triclinic C19H12N2Ir2S in P-1, no. 2
functional: ML-r2SCAN+rVV10
hole mass: 5.9 m_0

orthorhombic Ag2HgGeS4 in Pna2_1, no. 33, vacancy-mediated mercury self-diffusion, ion charge: 2, path: the easiest
functional: ML-r2SCAN+rVV10 on a learned potential's paths
migration barrier E_m: 0.71 eV

MnAlSi in I4mm, interstitial H, in the growth that favours it most
functional: ML-r2SCAN with HSE06 band edges
remark: further charges may be stable
defect formation enthalpy with the Fermi energy at midgap: 1.72 eV

(101) tetragonal WRh3Zn2 surface in P4/mmm, no. 123
functional: ML-r²SCAN
electron work function: 4.55 eV

InAlP (In content 68.75%)/AlAs heterojunction on a (001) Ge0.875Sn0.125 substrate
functional: ML-HSE06 + SOC
remark: this method failed a lab check
conduction band discontinuity ΔE_c (positive if higher in the second layer): -0.14 eV

(101) monoclinic Y4ZnSe2 surface in C2/m, no. 12
functional: ML-r2SCAN+rVV10
γ_surf: 0.98 J/m²

a-(In2O3)0.35(SnO2)0.54(Ga2O3)0.109
functional: ML-r2SCAN+rVV10
remark: a learned potential made the glass
Young's modulus (Y): 117 GPa

PbHfO3/K0.5Ag0.5Nb0.75Sb0.25O3 heterojunction on a (001) Ba0.5Pb0.5TiO3 substrate
functional: an ML model of a dielectric-dependent hybrid + SOC
remark: this method failed a lab check
conduction band discontinuity ΔE_c (positive if higher in the second layer): -0.88 eV

SrO2(001) [I4/mmm]/Cu(111) [Fm-3m], lattice match 4
functional: ML-r2SCAN+rVV10
remark: this method failed a lab check
ideal work of separation (W_sep): 1.72 J/m²

Sn3CdMo4O14 in R-3m
functional: ML-r2SCAN, quasi-harmonic to first order
r2SCAN-calculated average linear thermal expansivity at room temperature: 9.0 ppm/°C

orthorhombic SrGeOSe2 in P2_12_12_1, no. 19
functional: ML-r²SCAN
average lattice thermal conductivity κ_L at room temperature without isotope scattering (Boltzmann transport equation, r2SCAN): 0.92 W/mK

tetragonal KBa2Bi2O7 in I4/mmm, no. 139
functional: ML-r²SCAN
shear modulus of elasticity: 52 GPa

orthorhombic ScAs in Pmc2_1, no. 26
functional: ML-GGA-PBEsol
resistivity ρ at 300 K: 30.7 micro-ohm cm

cubic Ir in Fm-3m, no. 225, W at infinite dilution
functional: ML-r²SCAN
heat of solution ΔH_sol from the pure element: -1.21 eV

Al18Cr11Si6S in F222
functional: ML-r²SCAN
estimated E_g: 0.00 eV

InGaAs (In content 37.5%)/Zn0.375Mg0.625Se0.875Te0.125 heterojunction on a (001) GaAs substrate
functional: ML-HSE06 + SOC
remark: this method failed a lab check
conduction band discontinuity ΔE_c (positive if higher in the second layer): 0.65 eV

NaI(100) [Fm-3m] on top of MgAs4(100) [P4_12_12]
functional: ML-r2SCAN+rVV10 with HSE06 band edges
valence band discontinuity ΔE_v (positive if higher in the film): -1.75 eV

InAsSb (Sb content 6.25%)/In0.75Al0.25As0.875P0.125 heterojunction on a (001) InAs0.5P0.5 substrate
functional: ML-HSE06 + SOC
remark: this method failed a lab check
conduction band discontinuity ΔE_c (positive if higher in the second layer): 0.40 eV

a-Ge22Te69S9
functional: ML-HSE06
remark: a learned potential made the glass
estimated band gap E_g excluding band-tail states: 1.36 eV

orthorhombic Zn4In2N3I5 in Amm2, no. 38
functional: ML-r²SCAN
electronic part of the relative permittivity at the r²SCAN level: 5.53

monoclinic ScAl5Tl3As8O32(AsO4) in C2, no. 5, neutral vacant oxygen site (Va_O), O-rich conditions
functional: ML-r2SCAN+U
E_form: 1.59 eV

amorphous As19Ga16Se13Te31S21
functional: ML-HSE06
remark: a learned potential made the glass
estimated band gap E_g excluding band-tail states: 1.65 eV

orthorhombic FeCo2Ti4 in Immm, no. 71
functional: ML-r2SCAN, quasi-harmonic to first order
r2SCAN-calculated average linear thermal expansivity at room temperature: 8.3 ppm/°C

(011) monoclinic HfZrCa surface in P2_1/c, no. 14
functional: ML-RPBE
adsorption energy of atomic hydrogen at the GGA-RPBE level: -0.77 eV